Machine-learning estimates, not calculations

According to surrogate HSE, a defect pair of silicon-site zinc and silicon-site aluminum in alpha-quartz silicon dioxide (remark: shallow levels aren't counted) has a transition level above valence band (-2/-3) of 4.51 eV.

At the ML-HSE level, a defect pair of a lithium interstitial defect and a carbon interstitial defect in monoclinic hafnium dioxide (remark: shallow levels aren't counted) shows a transition level above valence band (-1/-2) of 4.94 eV.

At the estimated HSE level, a defect pair of silicon-site yttrium and silicon-site lutetium in β-trisilicon tetranitride [P6$_{3}$/m, No. 176] (remark: shallow levels aren't counted) shows a transition level above valence band (0/-1) of 0.93 eV.

At the surrogate HSE level, a defect pair of silicon-site calcium and a carbon-on-silicon antisite in 4H-carborundum [P6$_{3}$mc, No. 186] (remark: shallow levels aren't counted) shows a transition level above valence band (-1/-2) of 1.85 eV.

At the surrogate HSE level, a defect pair of a cobalt interstitial defect and aluminum-site yttrium in alpha-aluminium oxide (remark: shallow levels aren't counted) shows a transition level above valence band (+1/0) of 6.5 eV.